Estimates for ideal, clean interfaces

R-3m HgIn(01-12) on P-3m1 CaMg2As2(0001) by ML-estimated r2SCAN+rVV10 (remark: this method failed a lab check: work of separation) => separation work 0.83 J/m²
AuSn4 (110) [Ccce] on a Ti2Se (110) [Pnnm] substrate by ML-estimated r2SCAN+rVV10 => separation work 2.37 J/m²
Co (111) [Fm-3m] on a HoHg (110) [Pm-3m] substrate by ML-estimated r2SCAN+rVV10 => separation work 2.95 J/m²
CoAl (110) [Pm-3m] on a Sb2TeSe2 (0001) [R3m] substrate by ML-estimated r2SCAN+rVV10 (remark: this method failed a lab check: work of separation) => separation work 1.2 J/m²